Machine-learning estimates for possibly hypothetical materials (not calculations)

At the ML-DD-r2SCANH with spin-orbit coupling level, As3PSn2Zn2 [C2] shows a DD-r²SCANH direct–fundamental gap difference Eg,dir − Eg of 0.006 eV.